Predictions of a model fitted to DFT for possibly hypothetical materials (not simulated directly).

Q: What does ML-r2SCAN+rVV10 give for the single-layer PbI2/HfSiS interface?
A: The unrelaxed work of separation is 0.23 J/m².

Task: estimate the ML-r2SCAN+rVV10 result for the single-layer PdSe2/W (100) interface.
Answer: unrelaxed work of separation 5.86 J/m²

Task: estimate the ML-r2SCAN+rVV10 result for monolayer BiOCl on Ti3C2Cl2.
Answer: unrelaxed work of separation 0.21 J/m²

Task: estimate the ML-r2SCAN+rVV10 result for the single-layer α-In2Se3 (tetrahedral In down)/Mg (0001) interface.
Answer: unrelaxed work of separation 1.00 J/m²